Estimated by a model fitted to DFT

{"formula": "zinc-blende SiGe", "case": "defect pair of germanium-site zinc and germanium-site scandium, ordered alloy structure", "xc": "ML-HSE06 hybrid DFT", "binding energy (positive if they attract) (Sc_Ge(-1) + Zn_Ge(-2) → Sc_Ge–Zn_Ge(-3)) [eV]": -0.59}
{"formula": "2H-molybdenum disulfide", "case": "defect pair of the nitrogen interstitial and molybdenum-site tantalum", "xc": "estimated HSE06 hybrid DFT", "binding energy (positive if they attract) (between neutral defects) [eV]": 1.36}
{"formula": "rhombohedral LaAlO3", "sg": "R-3c", "case": "Si on La's site next to Zn on Al's site", "xc": "ML-HSE06 hybrid DFT", "binding energy (positive if they attract) (Fermi level at mid-gap) [eV]": 0.5}
{"formula": "wurtzite aluminum nitride", "case": "defect pair of the cobalt interstitial and aluminum-site yttrium", "xc": "ML-HSE06 hybrid DFT", "remark": "shallow levels aren't counted", "transition level above valence band (+1/0) [eV]": 4.39}
{"formula": "lithium tantalate", "sg": "#161", "case": "vacancy-mediated sulfur diffusion on the oxygen sublattice, rhombohedral, q = 0", "xc": "surrogate HSE06 hybrid DFT", "migration barrier [eV]": 3.58}
{"formula": "hexagonal germanium dioxide", "case": "defect pair of germanium-site yttrium and germanium-site gallium", "xc": "ML-HSE06 hybrid DFT", "binding energy (positive if they attract) (Ga_Ge(0) + Y_Ge(+1) → Ga_Ge–Y_Ge(+1)) [eV]": 1.55}
{"formula": "sinoite (disilicon dinitride oxide)", "case": "defect pair of the fluorine interstitial and silicon-site zinc", "xc": "surrogate HSE06 hybrid DFT", "remark": "shallow levels aren't counted", "transition level above valence band (-2/-3) [eV]": 3.1}
{"formula": "low quartz (silica)", "case": "defect pair of an oxygen interstitial and silicon-site boron", "xc": "ML-estimated HSE06 hybrid DFT", "binding energy (positive if they attract) (B_Si(-1) + O_i(0) → B_Si–O_i(-1)) [eV]": 0.64}
{"formula": "zinc-blende gallium arsenide", "case": "defect pair of a gallium vacancy defect and gallium-site iron", "xc": "ML-estimated HSE06 hybrid DFT", "remark": "shallow levels aren't counted", "transition level below conduction band (-2/-3) [eV]": 0.52}
{"formula": "monoclinic HfO2", "sg": "P21/c", "case": "Re on Hf's site next to Ti on Hf's site", "xc": "estimated HSE06 hybrid DFT", "remark": "shallow levels aren't counted", "transition level above valence band (0/-1) [eV]": 3.9}
{"formula": "wurtzite gallium nitride", "case": "defect pair of the chromium interstitial and gallium-site yttrium", "xc": "surrogate HSE06 hybrid DFT", "binding energy (positive if they attract) (Y_Ga(0) + Cr_i(0) → Y_Ga–Cr_i(0)) [eV]": 0.32}
{"formula": "2H-WS2", "sg": "P63/mmc", "case": "Se on S's site next to interstitial Cr", "xc": "ML-HSE06 hybrid DFT", "binding energy (positive if they attract) (Se_S(0) + Cr_i(0) → Se_S–Cr_i(0)) [eV]": 0.03}
{"formula": "wurtzite zinc oxide", "case": "defect pair of oxygen-site phosphorus and zinc-site carbon", "xc": "ML-HSE06 hybrid DFT", "binding energy (positive if they attract) (Fermi level at the valence band's top) [eV]": 1.07}
{"formula": "diamond cubic silicon", "case": "defect pair of the sodium interstitial and the sodium interstitial", "xc": "ML-predicted HSE06 hybrid DFT", "binding energy (positive if they attract) (Na_i(+1) + Na_i(+1) → Na_i–Na_i(+2)) [eV]": -0.36}
{"formula": "corundum (alumina)", "case": "defect pair of aluminum-site cadmium and aluminum-site beryllium", "xc": "ML-HSE06 hybrid DFT", "binding energy (positive if they attract) (Be_Al(0) + Cd_Al(0) → Be_Al–Cd_Al(0)) [eV]": 0.72}
{"formula": "β-Si3N4", "sg": "P63/m", "case": "Ge on Si's site next to S on N's site", "xc": "ML-HSE06 hybrid DFT", "binding energy (positive if they attract) (Ge_Si(0) + S_N(+1) → Ge_Si–S_N(+1)) [eV]": 0.13}
{"formula": "zinc-blende indium phosphide", "case": "defect pair of indium-site sodium and indium-site cadmium", "xc": "estimated HSE06 hybrid DFT", "remark": "shallow levels aren't counted", "transition level above valence band (0/-1) [eV]": 0.2}
{"formula": "wurtzite beryllium oxide", "case": "defect pair of beryllium-site silicon and oxygen-site chlorine", "xc": "estimated HSE06 hybrid DFT", "binding energy (positive if they attract) (between neutral defects) [eV]": 2.05}
{"formula": "rutile SnO2", "sg": "P42/mnm", "case": "B on Sn's site next to Y on Sn's site", "xc": "ML-HSE06 hybrid DFT", "binding energy (positive if they attract) (B_Sn(0) + Y_Sn(-1) → B_Sn–Y_Sn(-1)) [eV]": 0.92}
{"formula": "hexagonal lanthanum oxide", "sg": "#164", "case": "defect pair of lanthanum-site strontium and lanthanum-site lithium", "xc": "estimated HSE06 hybrid DFT", "binding energy (positive if they attract) (between neutral defects) [eV]": 0.8}
{"formula": "anatase (titanium dioxide)", "case": "defect pair of the manganese interstitial and titanium-site potassium", "xc": "surrogate HSE06 hybrid DFT", "binding energy (positive if they attract) (K_Ti(-3) + Mn_i(+1) → K_Ti–Mn_i(-2)) [eV]": 0.62}
{"formula": "boron nitride", "sg": "#216", "case": "defect pair of nitrogen-site silicon and boron-site potassium", "xc": "estimated HSE06 hybrid DFT", "binding energy (positive if they attract) (K_B(-1) + Si_N(0) → K_B–Si_N(-1)) [eV]": 2.93}
{"formula": "MgO", "sg": "Fm-3m", "case": "Al on Mg's site next to Ti on Mg's site", "xc": "ML-predicted HSE06 hybrid DFT", "binding energy (positive if they attract) (Fermi level at the conduction band's bottom) [eV]": 0.14}
{"formula": "HZO", "sg": "#7", "case": "defect pair of hafnium-site carbon and hafnium-site beryllium, ordered alloy structure", "xc": "estimated HSE06 hybrid DFT", "remark": "shallow levels aren't counted", "transition level above valence band (+3/+2) [eV]": 0.67}